Estimates for ideal, clean interfaces

Pnma Co2Si(001)/P21/m TaSe3(001) interface by ML-estimated r2SCAN+rVV10 → work of separation (WoS) 1.93 J m⁻²
Fd-3m MgAl2O4(111)/Pmc21 AlGaN2(100) [wurtzite (11-20)] interface by ML-estimated r2SCAN+rVV10 → work of separation (WoS) 2.19 J m⁻²
Fm-3m Co(110) on I41/amd NbBO4(110) by ML-estimated r2SCAN+rVV10 (remark: this method failed a lab check: work of separation) → work of separation (WoS) 1.57 J m⁻²
C2/c Cu6Sn5(110)/Pm-3m TiRe(100) interface by ML-estimated r2SCAN+rVV10 → work of separation (WoS) 3.71 J m⁻²
film of Ni(001) on Si3N4(10−10) (α-silicon nitride structure) by ML-estimated r2SCAN+rVV10 (remark: this method failed its lab check) → interfacial cleavage energy 2.72 J m⁻²
Im-3m Li(100)/Pnma CaH2(100) interface by ML-estimated r2SCAN+rVV10 (remark: this method failed a lab check: work of separation) → work of separation (WoS) 0.84 J m⁻²
Fd-3m NdPt2(111)/P4/mmm CoPt(001) interface by ML-estimated r2SCAN+rVV10 → work of separation (WoS) 4.24 J m⁻²
I4/mcm Ta2Ni(110)/Fm-3m CoSi2(111) interface by ML-estimated r2SCAN+rVV10 → work of separation (WoS) 4.54 J m⁻²
Pm-3n Nb3Sn(111) on P-3m1 MgBr2(0001) by ML-estimated r2SCAN+rVV10 (remark: this method failed a lab check: work of separation) → work of separation (WoS) 0.44 J m⁻²
Pa-3 PdSb2(111)/Im-3m Mo(100) interface by ML-estimated r2SCAN+rVV10 → work of separation (WoS) 3.54 J m⁻²
film of Co(0001) on MgAl2O4(001) (spinel structure) by ML-estimated r2SCAN+rVV10 (remark: this method failed a lab check: a work of adhesion's change between two substrates) → interfacial cleavage energy 0.99 J m⁻²
Cmcm Pd3S(111) on Fm-3m ZrN(100) by ML-estimated r2SCAN+rVV10 → work of separation (WoS) 2.77 J m⁻²